Surrogate-model predictions

Tin in place of one aluminum atom next to an Y_Al substitution in α-Al2O3 (space group R-3c) was studied in ML-estimated HSE06 (remark: shallow levels aren't counted), where its transition level below conduction band (-1/-2) equals 0.07 eV.
The nearest-neighbour pair of a single In atom replacing B and Zr on the B sublattice in bulk hexagonal BN was studied in ML-estimated HSE06, where its fixed-charge binding energy (q = -2) equals 0.75 eV.